# ML estimates (not first-principles results)

Q: What does ML-r²SCAN give for triclinic YAgP in P-1?
A: The interband ε2 (5 eV) is 8.4.

Task: estimate the ML-r²SCAN result for tetragonal La2V3PtP4 in P-4m2.
Answer: interband ε2 (2 eV) 17